At the ML-r2SCAN+rVV10 level, AcBiO<sub>3</sub> (R3c) shows an average LTC at 300 K excluding isotope scattering, from r2SCAN Boltzmann transport calculations of 2.7 W/m·K.

At the ML-r2SCAN with HSE06 band edges level, Al on Zn's site in Cd4ZnS5 (R3m) (in the growth that favours it most) (remark: further charges may be stable) shows a defect formation energy at mid-gap of -0.6 eV.